Machine-learning estimates, not calculations

rhombohedral Bi2Se3(0001) on top of hexagonal CaAgP(10-10) / surrogate r2SCAN+rVV10 / separation work: 0.77 J/m2
tetragonal MoO2(101) on top of trigonal SrMg2Sb2(0001) / surrogate r2SCAN+rVV10 (remark: this method failed a lab check: work of separation) / separation work: 1.34 J/m2